Estimates from a network trained on simulations for materials that may not exist:

- lanthanum titanium fluoride LaTiF₇ [P2₁/c, #14]: ML-PBEsol+U static εr 10.1
- C₁₄H₈S₂ [P2₁/c, #14]: ML-r2SCAN+rVV10 hole mass 4.7 m_0
- NbGa₃ intermetallic [Cmcm, #63]: ML-r2SCAN modulus of rigidity 92 GPa
- Ni alloyed with Ru (T = 800 K): ML-r2SCAN free energy of solute segregation to grain boundaries -0.23 eV